hexagonal Ti4AsPN2(11-20) [P-6m2, #187] by ML-r2SCAN → electron work function 3.59 eV
orthorhombic Tb3ScCu2SiS10 [Pmn21, #31], 300 K by ML-r2SCAN → isotopically pure κph 1.19 W m-1 K-1
trigonal Nb2MnH2 [P-3, #147] by ML-r2SCAN+rVV10 → bulk modulus B 149 GPa
rhombohedral InGaO3 [R-3, #148], F_O defect by ML-r2SCAN with HSE06 band edges (remark: further charges may be stable) → (+/0) CTL above the VBM 3.40 eV
monoclinic Zr5N4 [C2/m, #12] by ML-r2SCAN → bulk modulus B 220 GPa
tetragonal Pd8Sb [I4/mmm, #139] by ML-r2SCAN → bare plasma frequency ωpl 4.74 eV
orthorhombic Zn2CrO4 [Pnma, #62] by ML-r2SCAN+U+rVV10 → estimated electronic band gap 1.33 eV
orthorhombic Sr2LaSi4 [Immm, #71] by ML-r2SCAN, quasi-harmonic to first order → r²SCAN orientation-averaged coefficient of linear thermal expansion at room temperature 13.4 ×10⁻⁶ K⁻¹
glassy titanium tantalum yttrium boron oxynitride (Ta/(Ti+Ta+Y+B) = 0.24, Y/(Ti+Ta+Y+B) = 0.19, B/(Ti+Ta+Y+B) = 0.12, N/(N+O) = 0.33) by ML-r2SCAN+rVV10 (remark: a learned potential made the glass) → energy of formation ΔEf -2.67 eV per atom
orthorhombic K2Sn3Se4 [Fmmm, #69] by ML-r2SCAN → shear modulus of elasticity 8.3 GPa
K6La3Ce2Bi7S19 [C2] by ML-r2SCAN and r2SCAN+rVV10 → optical permittivity ε_opt 6.29
monoclinic PbVO3 [P21/m, #11] by ML-r2SCAN+U (remark: without LO-TO splitting) → top zone-centre optical mode 862 1/cm
monoclinic Pd6SiIn [C2/m, #12] by ML-HSE06 → estimated electronic band gap 0.00 eV
monoclinic Ni8Sb8IrRh7 [Cm, #8] by ML-r2SCAN → bulk modulus B 171 GPa
C26H42Cl4N4O [P1] by ML-r2SCAN → estimated electronic band gap 3.89 eV
glassy Ge0.04Te0.43S0.53 by ML-r2SCAN (remark: a learned potential made the glass) → ε(0) 18.7
MnIrSn [R-3m] by ML-r2SCAN → ΔHf -0.28 eV per atom
rhombohedral LiCo6P4 [R-3m, #166], single P ↔ Co site swap, charge: 0 by ML-r2SCAN+rVV10 → antisite pair formation energy (nearby sites) 3.65 eV
hexagonal NaZnP [P63/mmc, #194] by ML-HSE06 → optical permittivity ε_opt 7.48
orthorhombic Li2Ca2CeSi8O21 [Pna21, #33] by ML-r2SCAN → estimated electronic band gap 2.22 eV
diamond-structured C(111)–Sr(001) interface by ML-r2SCAN+rVV10 (remark: this method failed a lab check) → reversible work per unit area to separate the interface into two free surfaces 1.29 J m-2
amorphous W46Te22S32 by ML-r2SCAN with HSE06's shift (remark: a learned potential made the glass; this method failed a lab check) → estimated optical band gap (Tauc) 1.87 eV
tetragonal Pd2CuAs [P4/mmm, #123] by ML-r2SCAN → estimated electronic band gap 0.00 eV
hexagonal rhenium [P63/mmc, #194], B as a dilute alloying solute by ML-r2SCAN → enthalpy of dissolution of the solute from its elemental form 0.44 eV